| compound | space group | case | theory | remark | result |
|---|---|---|---|---|---|
| Cu2TaGe | Cm, monoclinic | - | ML-r²SCAN | - | bulk modulus B 177 GPa |
| AlGe3N5 | P6_3/mmc, hexagonal | - | ML-r²SCAN | - | enthalpy of formation -0.2 eV/atom |
| AgInSeS | Cc | N on S's site | ML-DD-RSH-CAM | further charges may be stable | (0/1-) charge transition level above the VBM 0.8 eV |
| Zr0.44Sb0.28Se0.28 glass | - | - | ML-r2SCAN+rVV10 | a learned potential made the glass | volumetric mass density 6.1 g cm⁻³ |
| LaGdGa2Sn | P2/m, monoclinic | - | ML-r²SCAN | - | estimated Eg 0.0 eV |
| NaCeOsH6 | F-43m, cubic | - | ML-r²SCAN | - | static k value 14 |
| ML WSe2 on a TiN(100) electrode | - | - | ML-r2SCAN+rVV10 | - | Wad (unrelaxed) 0.6 J m⁻² |
| Ba3Se2Br2 | I4122 | - | ML-r2SCAN+rVV10 | - | hole effective mass mh* 2.1 m_e |